Formula, Space group, Method, Formation energy [eV/atom]
monoclinic Pd8Ge2Si, "C2/m, #12", ML-DFT (r2SCAN), -0.49
trigonal TaFe3Ca3Si2O14, "P321, #150", ML-r²SCAN+U, -2.81